compound & method & remark & elastic modulus (E) [GPa] \\
\hline
a-(HfO2)0.508(SrO)0.434(Al2O3)0.058 & ML-r2SCAN+rVV10 & a learned potential made the glass & 91 \\
Si$_{19.5}$B$_{12.3}$Al$_{4.3}$O$_{63.9}$ glass & ML-r2SCAN+rVV10 & a learned potential made the glass & 51.6 \\
Al65Nb15B20 metallic glass (at.%) & ML-r2SCAN & a learned potential made the glass; the modulus is about 15% above a fully relaxed glass's & 136 \\
a-In20Ge5Te65S10 (at.%) & ML-r2SCAN+rVV10 & a learned potential made the glass & 23.5 \\
a-(Ta2O5)0.639(ZrO2)0.279(HfO2)0.082 & ML-r2SCAN+rVV10 & a learned potential made the glass & 99 \\
amorphous Si76B15Ti5W4 oxide & ML-r2SCAN+rVV10 & a learned potential made the glass & 54 \\
a-La0.64Al0.36O1.147N0.235 & ML-r2SCAN+rVV10 & a learned potential made the glass & 88 \\
a-Ge21Te53Se26 (at.%) & ML-r2SCAN+rVV10 & a learned potential made the glass & 17.5 \\
amorphous As87Zn13 oxide & ML-r2SCAN+rVV10 & a learned potential made the glass & 46.0 \\
a-(Y2O3)0.869(ZnO)0.131 & ML-r2SCAN+rVV10 & a learned potential made the glass & 110 \\
a-Si0.66Sc0.19Al0.15O0.499N0.887 & ML-r2SCAN+rVV10 & a learned potential made the glass & 177 \\
a-TiO2–SiO2 (86 mol% TiO2, 14 mol% SiO2) & ML-r2SCAN+rVV10 & a learned potential made the glass & 111 \\
a-Ge39Te44Se17 (at.%) & ML-r2SCAN+rVV10 & a learned potential made the glass & 23.1 \\
a-(HfO2)0.48(ZrO2)0.39(TiO2)0.13 & ML-r2SCAN+rVV10 & a learned potential made the glass & 142 \\
amorphous Co84Zr9Sr7 & ML-r2SCAN & a learned potential made the glass; the modulus is about 15% above a fully relaxed glass's & 107 \\
a-Ta0.85Al0.09B0.06O1.175N0.783 & ML-r2SCAN+rVV10 & a learned potential made the glass & 133 \\